Estimated by a model fitted to DFT

compound  theory  work of separation (WoS) [J/m²]
film of orthorhombic BiInO₃ (010) on cubic BaZrO₃ (110)  ML-predicted r2SCAN+rVV10  2.58